Machine-learning estimates, not calculations

Sr2Si (100) [Pnma]/MgO (100) [Fm-3m] / ML-estimated r²SCAN+rVV10 / ideal work of separation: 0.36 J m⁻²
Pm-3n V3Sn(100) on I4/mmm MoSi2(001) / ML-estimated r²SCAN+rVV10 / ideal work of separation: 3.59 J m⁻²
Mo (110) [Im-3m]/CuRhO2 (10-14) [R-3m] / ML-estimated r²SCAN+rVV10 (remark: this method failed a lab check: work of separation) / ideal work of separation: 4.13 J m⁻²
Ti(0001) on SnO(001) (litharge structure) / ML-estimated r²SCAN+rVV10 (remark: this method failed a lab check: a work of adhesion's change between two substrates) / ideal work of separation: 1.49 J m⁻²
Li (110)/Sr-terminated orthorhombic perovskite-structured SrHfO3 (010) / ML-estimated r²SCAN+rVV10 (remark: this method failed a lab check: a work of adhesion's change between two substrates) / ideal work of separation: 0.96 J m⁻²
ZnAl2O4 (111) [Fd-3m]/MoS2 (0001) [R3m] / ML-estimated r²SCAN+rVV10 / ideal work of separation: 1.01 J m⁻²
Fdd2 PtF4(010) on P212121 ZnO2H2(010) / ML-estimated r²SCAN+rVV10 / ideal work of separation: 1.29 J m⁻²
Ta2GaC (0001) [P6_3/mmc]/ZrB12 (100) [Fm-3m] / ML-estimated r²SCAN+rVV10 / ideal work of separation: 4.92 J m⁻²